Machine-learning estimates, not calculations

formula	symmetry	system	theory	remark	result
hafnium oxide	Pca2_1, No. 29	silver-for-hafnium substitution paired with a zirconium-for-hafnium substitution (AgHf–ZrHf)	surrogate hybrid DFT (HSE06)	shallow levels aren't counted	charge-state transition level (+1/+2) referenced to the VBM 0.33 eV
β-silicon nitride	-	gallium-for-silicon substitution paired with a phosphorus-for-nitrogen substitution (GaSi–PN)	ML-predicted hybrid DFT (HSE06)	-	binding energy E_b (isolated defects minus complex) for (Ga_Si–P_N) (q = +1) from Ga_Si (q = 0) + P_N (q = +1) 2 eV
alpha-Al2O3	R-3c	interstitial Cu next to interstitial K	estimated hybrid DFT (HSE06)	shallow levels aren't counted	charge-state transition level (+2/+3) referenced to the VBM 2.33 eV
SiC	P63mc	Zr migration by the vacancy mechanism, 4H, on Si's site, paired with a vacancy of Si, charge -2	ML-DFT (r2SCAN)	-	migration barrier 3.58 eV
gallium nitride	-	indium-for-gallium substitution paired with a silicon-for-nitrogen substitution (InGa–SiN)	surrogate hybrid DFT (HSE06)	shallow levels aren't counted	charge-state transition level (+3/+5) referenced to the VBM 0.17 eV
monoclinic gallium oxide	-	rhenium-for-gallium substitution paired with hydrogen in an interstitial position (Re_Ga–H_i)	ML-predicted hybrid DFT (HSE06)	shallow levels aren't counted	charge-state transition level (+3/+4) referenced to the VBM 1.17 eV
HfZrO4	Pc	Si on Hf's site next to Te on O's site, an ordered alloy	ML-estimated hybrid DFT (HSE06)	-	binding energy E_b (isolated defects minus complex) for (Si_Hf–Te_O) (q = 0) from Si_Hf (q = 0) + Te_O (q = 0) 1.88 eV
rutile GeO2	P42/mnm	Cd on Ge's site next to N on O's site	ML-hybrid DFT (HSE06)	-	binding energy E_b (isolated defects minus complex) for (Cd_Ge–N_O) (q = +4) from Cd_Ge (q = 0) + N_O (q = +4) 3.29 eV
aluminum nitride	-	titanium-for-aluminum substitution paired with a tungsten-for-aluminum substitution (TiAl–WAl)	ML-estimated hybrid DFT (HSE06)	-	binding energy E_b (isolated defects minus complex) for (Ti_Al–W_Al) (q = +2) from Ti_Al (q = +1) + W_Al (q = +1) -0.36 eV